Estimates, from a fitted model

The ML-estimated Poisson's ratio shown by La6Mn2O13 is 0.32.